Approximate values from a learned model for possibly hypothetical materials (not simulated directly).

Ca3PtAu2 [Cmmm]
functional: ML-DFT (r2SCAN)
Im ε_inter at ħω = 1.25 eV: 7

Mn2AsS2 [R-3m]
functional: ML-r2SCAN+rVV10
Im ε_inter at ħω = 1.25 eV: 21

Sm2GeSi [Amm2, No. 38]
functional: ML-DFT (r2SCAN)
Im ε_inter at ħω = 1.25 eV: 15

Y5Ge4 [P4/mnc, No. 128]
functional: ML-DFT (r2SCAN)
Im ε_inter at ħω = 1.25 eV: 20

BiCa4As2Se [P2/m, No. 10]
functional: ML-r2SCAN+rVV10
Im ε_inter at ħω = 1.25 eV: 3.1

La2Y6Sb4As3PPd12 [Pmmn, No. 59]
functional: ML-r2SCAN+rVV10
Im ε_inter at ħω = 1.25 eV: 16

Sr3Sc [P6_3/mmc, No. 194]
functional: ML-DFT (r2SCAN)
Im ε_inter at ħω = 1.25 eV: 18

Cu2Ba6N [P2_1/c, No. 14]
functional: ML-DFT (r2SCAN)
Im ε_inter at ħω = 1.25 eV: 15

InCu2Ti2 [Cmmm, No. 65]
functional: ML-DFT (r2SCAN)
Im ε_inter at ħω = 1.25 eV: 31

PtNiMgCa [Cc, No. 9]
functional: ML-DFT (r2SCAN)
Im ε_inter at ħω = 1.25 eV: 24

Rh3OsIr4AgCr6 [Pmm2, No. 25]
functional: ML-DFT (r2SCAN)
Im ε_inter at ħω = 1.25 eV: 51

Ni7La3Ge2 [Cmmm, No. 65]
functional: ML-DFT (r2SCAN)
Im ε_inter at ħω = 1.25 eV: 33

GaPd2Al [Fm-3m, No. 225]
functional: ML-DFT (r2SCAN)
Im ε_inter at ħω = 1.25 eV: 1.0

Cu2Si2Ni9Pt [Immm, No. 71]
functional: ML-DFT (r2SCAN)
Im ε_inter at ħω = 1.25 eV: 39

AlZn17Sc [P6_3/mmc, No. 194]
functional: ML-DFT (r2SCAN)
Im ε_inter at ħω = 1.25 eV: 53

Sn2In2Ca3 [C2/m, No. 12]
functional: ML-DFT (r2SCAN)
Im ε_inter at ħω = 1.25 eV: 15

Ni8As [I4/mmm, No. 139]
functional: ML-DFT (r2SCAN)
Im ε_inter at ħω = 1.25 eV: 40

InY5P [P4/mmm, No. 123]
functional: ML-DFT (r2SCAN)
Im ε_inter at ħω = 1.25 eV: 25

NiRh4Sn [C2/m, No. 12]
functional: ML-DFT (r2SCAN)
Im ε_inter at ħω = 1.25 eV: 53

Cu6Ga2Mg2Y5 [Pm-3, No. 200]
functional: ML-DFT (r2SCAN)
Im ε_inter at ħω = 1.25 eV: 27

TlEu [Pm-3m, No. 221]
functional: ML-DFT (r2SCAN)
Im ε_inter at ħω = 1.25 eV: 24

Sn4Pd4Ti3 [Immm, No. 71]
functional: ML-DFT (r2SCAN)
Im ε_inter at ħω = 1.25 eV: 32

Ni4CoSr [Cmmm, No. 65]
functional: ML-DFT (r2SCAN)
Im ε_inter at ħω = 1.25 eV: 34

Rh3CaSb [C2/m]
functional: ML-r2SCAN+rVV10
Im ε_inter at ħω = 1.25 eV: 33

Sr5Y5Ag4Au3 [C2/m]
functional: ML-DFT (r2SCAN)
Im ε_inter at ħω = 1.25 eV: 22

CaNi4SnP2 [P4/mmm]
functional: ML-DFT (r2SCAN)
Im ε_inter at ħω = 1.25 eV: 18

AlCo2Lu2 [Immm, No. 71]
functional: ML-DFT (r2SCAN)
Im ε_inter at ħω = 1.25 eV: 30

ScAlZnPd2Au15 [I41md]
functional: ML-DFT (r2SCAN)
Im ε_inter at ħω = 1.25 eV: 26

PtNi2S4 [P-1, No. 2]
functional: ML-DFT (r2SCAN)
Im ε_inter at ħω = 1.25 eV: 21

Zn3Cu3Mg [P6_3/m, No. 176]
functional: ML-DFT (r2SCAN)
Im ε_inter at ħω = 1.25 eV: 19

Y2ZnSi3 [Pmm2]
functional: ML-DFT (r2SCAN)
Im ε_inter at ħω = 1.25 eV: 33

In3Au2Cu4 [P-1, No. 2]
functional: ML-DFT (r2SCAN)
Im ε_inter at ħω = 1.25 eV: 33